These calculated values have been blurred a little, so none is exact.

Q: What is the approximate r2SCAN meta-GGA upper bound on the migration barrier (in all three dimensions) for S interstitial migration in MgO (doubly positive)? A: 0.18 eV.
If approximate r2SCAN meta-GGA is used for In migration by the vacancy mechanism in GeO2 (P42/mnm, rutile, on Ge's site, paired with a vacancy of Ge, charge -5) (remark: The guest and the vacancy have formal charges of one sign, so they may repel, and be kept together only by the definition), the resulting upper bound on the migration barrier (within the (1 1 0) plane) is 3.00 eV.
The approximate r2SCAN meta-GGA prediction for the upper bound on the migration barrier (in all three dimensions) of Mo migration by the interstitial mechanism in Al2O3 (R-3c, corundum, charge +3, unpaired electrons: 3) (remark: 1 of the search's elastic bands or relaxations gave no result, which could hide a lower path) is 3.85 eV.
Question: For Pt interstitial migration in rhombohedral LiTaO3 (net charge 0), what is the upper bound on the migration barrier (in all three dimensions) in approximate r2SCAN meta-GGA? Answer: 1.0 eV.
For B migration by the interstitial mechanism in AlN (P63mc, wurtzite, charge -1, unpaired electrons: 2) (remark: If the spin changes on the way, to 0 unpaired electrons, the barrier in r2SCAN could be as low as 0.70 eV; In HSE06 the form with 0 unpaired electrons is 0.08 eV lower, and its own barrier is 0.64 eV), the upper bound on the migration barrier (in all three dimensions) expected from approximate r2SCAN meta-GGA is about 2.8 eV.
The predicted upper bound on the migration barrier (within the (0 1 0) plane) for Au migration by the interstitial mechanism in HfO2 (Pca21, polar orthorhombic, charge +3), using approximate r2SCAN meta-GGA, is 1.26 eV.
Q: What is the approximate r2SCAN meta-GGA upper bound on the migration barrier (in all three dimensions) for Mg interstitial migration in α-quartz GeO2 (doubly positive)? A: 1.9 eV.
As for S interstitial migration in α-quartz SiO2 (net charge 0), the upper bound on the migration barrier (in all three dimensions) with approximate r2SCAN meta-GGA comes out at about 1.14 eV.
Our approximate r2SCAN meta-GGA estimate of the upper bound on the migration barrier (within the (1 0 0) plane) for Ge interstitial migration in θ-Al2O3 (net charge 0) is 2.79 eV.
For S interstitial migration in β-Ga2O3 (doubly positive), the upper bound on the migration barrier (in all three dimensions) at the approximate r2SCAN meta-GGA level of theory is 2.1 eV.
The predicted upper bound on the migration barrier (in all three dimensions) for Zn interstitial migration in bulk 2H-WSe2 (net charge 0), using approximate r2SCAN meta-GGA, is 3.7 eV.
Based on approximate r2SCAN meta-GGA, the upper bound on the migration barrier (in all three dimensions) for migration of the Ga_Ti–Va_Ti pair in anatase TiO2 (net charge -5) (remark: The guest and the vacancy have formal charges of one sign, so they may repel, and be kept together only by the definition) is estimated at about 2.7 eV.
The approximate r2SCAN meta-GGA functional places the upper bound on the migration barrier (in all three dimensions) for C interstitial migration in Ru at about 1.43 eV.
